Ce4Sn2Bi (space group I-42d); ML-r2SCAN+rVV10; bulk modulus: 49.0 GPa
monolayer ZrS2 on VN(100); ML-r2SCAN+rVV10 with HSE06 band edges (remark: this method failed a lab check); electron barrier: 0.31 eV
ordered CoGe0.75Si0.25 (space group P21/m); ML-r²SCAN (remark: without LO-TO splitting); top optical phonon: 391 cm-1
CuInTeS (space group I212121), (001) slab, from the bulk band edges; ML-r²SCAN; ionization energy: 4.88 eV
Fe in the Cu matrix (T = 450 K); ML-r²SCAN; free energy of segregation to grain boundaries: -0.15 eV
amorphous Ge0.43Sb0.18Se0.22S0.17; ML-r2SCAN+rVV10 (remark: a learned potential made the glass); density: 4.76 g/cm³
junction between Bi0.5La0.5InO3 and LaLu0.5In0.5O3, coherently strained to (001)-oriented KNbO3; an ML model of a dielectric-dependent hybrid + SOC (remark: this method failed a lab check); hole barrier from the first layer into the second: 0.46 eV
CaFeIrP2 (space group I-4m2), neutral Ca vacancy, Ca-rich; ML-r²SCAN; defect formation energy: 2.88 eV